Surrogate-model predictions

estimated r2SCAN+rVV10 run on tetragonal Zr3Te (110) with an orthorhombic Cu3Sn (001) overlayer finished: work of separation (WoS) = 3.2 J/m²
estimated r2SCAN+rVV10 run on cubic NdHg (110) with a cubic Cu15Si4 (110) overlayer finished: work of separation (WoS) = 2.4 J/m²
estimated r2SCAN+rVV10 run on P21/c MoO2(100) on P-3m1 Tm2O2S(01-11) (remark: this method failed a lab check: work of separation) finished: work of separation (WoS) = 1.5 J/m²
estimated r2SCAN+rVV10 run on Cmcm YGe(001) on P42/mnm CrO2(101) finished: work of separation (WoS) = 2.7 J/m²
estimated r2SCAN+rVV10 run on trigonal CuScS2 (11-20) with a tetragonal MgF2 (110) overlayer finished: work of separation (WoS) = 1.1 J/m²
estimated r2SCAN+rVV10 run on HfO2 (100) [Pca2_1] with a tetragonal Fe2B (001) overlayer (remark: this method failed a lab check: work of separation) finished: work of separation (WoS) = 2 J/m²
estimated r2SCAN+rVV10 run on cubic ScB12 (110) with a hexagonal Nb3Te4 (10-10) overlayer finished: work of separation (WoS) = 2.4 J/m²
estimated r2SCAN+rVV10 run on cubic HoHg (111) with a hexagonal LaCu2 (10-11) overlayer finished: work of separation (WoS) = 2.2 J/m²